Estimated by a model fitted to DFT

Fm-3m Cu(111) on I4/mmm OsAl2(001)
functional: surrogate r2SCAN+rVV10
remark: this method failed a lab check: work of separation
interface separation energy: 3.12 J m⁻²

bcc Na(100) on top of hexagonal NiSb(10-11)
functional: surrogate r2SCAN+rVV10
interface separation energy: 1.26 J m⁻²

orthorhombic NiSi(111) on top of bcc Cs(100)
functional: surrogate r2SCAN+rVV10
interface separation energy: 1.16 J m⁻²

tetragonal ZrO2(101) on top of cubic RbCl(110)
functional: surrogate r2SCAN+rVV10
interface separation energy: 0.57 J m⁻²

orthorhombic Ca3VN3(001) on top of tetragonal CuInS2(110)
functional: surrogate r2SCAN+rVV10
interface separation energy: 1.44 J m⁻²

orthorhombic antiperovskite Sr3SiO(100) on top of rhombohedral InSe(0001)
functional: surrogate r2SCAN+rVV10
interface separation energy: 0.75 J m⁻²

P-3m1 Ni2In3(10-10) on P63/mmc CuS(0001)
functional: surrogate r2SCAN+rVV10
interface separation energy: 1.7 J m⁻²

Pmn21 TaIrTe4(001) on P-3m1 Sb2Te(0001)
functional: surrogate r2SCAN+rVV10
interface separation energy: 0.31 J m⁻²